Surrogate-model predictions

## Li(111) (Im-3m)/LaCu2(0001) (P6/mmm)
ML-r2SCAN+rVV10 results
work of interfacial separation: 1.99 J m-2

## Cr(110) (Im-3m)/CoSi2(111) (Fm-3m)
ML-r2SCAN+rVV10 results
work of interfacial separation: 3.92 J m-2

## Cmc21 BaZnF4(010) on Fddd Sc2Te3(001)
ML-r2SCAN+rVV10 results
work of interfacial separation: 0.72 J m-2

## Ni3S2(10-11) (R32)/SrTiO3(100) (Pm-3m)
ML-r2SCAN+rVV10 results
remark: this method failed a lab check: work of separation
work of interfacial separation: 1.2 J m-2

## Ir3Si(110) (I4/mcm)/Mg(0001) (P63/mmc)
ML-r2SCAN+rVV10 results
work of interfacial separation: 4.11 J m-2

## Fd-3m Si(111) on C2/c ZrMo2O8(20-1)
ML-r2SCAN+rVV10 results
work of interfacial separation: 1.94 J m-2

## Sn(100) (I41/amd)/Pt2Si(112) (I4/mmm)
ML-r2SCAN+rVV10 results
work of interfacial separation: 1.86 J m-2

## Zr2InN(0001) (P63/mmc)/CuAlTe2(103) (I-42d)
ML-r2SCAN+rVV10 results
remark: this method failed a lab check: work of separation
work of interfacial separation: 2.37 J m-2

## V3Ge(100) (Pm-3n)/LaSn3(100) (Pm-3m)
ML-r2SCAN+rVV10 results
work of interfacial separation: 3.08 J m-2

## Rh(111) (Fm-3m)/SrZn2As2(0001) (P-3m1)
ML-r2SCAN+rVV10 results
remark: this method failed a lab check: work of separation
work of interfacial separation: 2.45 J m-2

## Fddd TiGe2(111) on I-42m Zr3GeO8(001)
ML-r2SCAN+rVV10 results
remark: this method failed a lab check: work of separation
work of interfacial separation: 0.75 J m-2

## Ba2Nb5O9(001) (P4/mmm)/Cd(0001) (P63/mmc)
ML-r2SCAN+rVV10 results
work of interfacial separation: 0.89 J m-2